crystal	symmetry	theory	result
Cu3MoO6	P21/c	ML-r2SCAN	electronic dielectric constant 6.85
CsDyCdTe3	Cmcm	ML-r²SCAN and r²SCAN+rVV10	electronic dielectric constant 6.13
Ho8Cr7TaO32	I-42m	ML-r²SCAN+U and HSE06	electronic dielectric constant 4.28
AgNbS4Si	Pnma	ML-r2SCAN	electronic dielectric constant 9.8
Li2ScSe4Y	P-42_1m	ML-r2SCAN	electronic dielectric constant 6.85
Li5Mn7O16	R3	ML-r²SCANh	electronic dielectric constant 5.33
GaKO2	R-3c	ML-HSE06, on the structure from r²SCAN	electronic contribution to the relative permittivity at the HSE06 level 2.78
MoO6SbV	P23	ML-HSE06	electronic dielectric constant 4.97
AgF5Pt	C2/c	ML-HSE06	electronic dielectric constant 3.30
ordered SrSiI3.5Cl2.5	Pmn2_1	ML-r²SCANh	electronic dielectric constant 3.16
FeO8SbSr4	Cmmm	ML-HSE06, on the structure from r²SCAN+U	electronic dielectric constant 3.75
Ca2O7Si2Zn	Fddd	ML-r2SCAN	electronic contribution to the dielectric constant from r2SCAN 2.89
S2TbTl	R-3m	ML-r²SCAN and r²SCAN+rVV10	electronic dielectric constant 6.68
NaNpS4Tl2	P2/m	ML-r2SCAN	electronic contribution to the dielectric constant from r2SCAN 8.3
La2O4Sr	Fd-3m	ML-HSE06	electronic dielectric constant 3.44
BaBiO6SrY	C2/c	ML-HSE06	electronic dielectric constant 3.99
AgBiF6Zn	P-31c	ML-r2SCAN	electronic dielectric constant 2.74
Ag4CrF14RbRh2	Immm	ML-r²SCAN+U and HSE06	electronic dielectric constant 2.85
O4RuSr	P-1	ML-HSE06	electronic dielectric constant 3.91
AsCsRbS	Amm2	ML-r²SCAN and r²SCAN+rVV10	electronic dielectric constant 3.82
CuTi2N3	I-42d	ML-r2SCAN	electronic contribution to the dielectric constant from r2SCAN 12.5
ordered CaTe0.75S0.25	P-4m2	ML-r2SCAN	electronic contribution to the dielectric constant from r2SCAN 3.98
BC2Ga	F-43m	ML-HSE06, on the structure from r²SCAN	electronic contribution to the relative permittivity at the HSE06 level 7.68
AlNO2Si	Pca2_1	ML-HSE06	electronic dielectric constant 2.81